junction between Al0.25Ga0.75As0.875Sb0.125 and In0.25Ga0.75As on InP(001)
functional: ML-HSE06+SOC
remark: this method failed a lab check
conduction band step from Al0.25Ga0.75As0.875Sb0.125 to In0.25Ga0.75As: -0.37 eV

Pt4Zn7Ga (No. 2)
functional: ML-r²SCAN
formation enthalpy: -0.47 eV per atom